Properties predicted by machine learning:

| compound | symmetry | case | functional | result |
|---|---|---|---|---|
| SrNiC | P42/mmc | (101) surface | ML-r2SCAN | vacuum work function 2.58 eV |
| trigonal ZnCdS₂(20-21) | #156 | from the bulk band edges | ML-HSE06 | ionization energy 6.63 eV |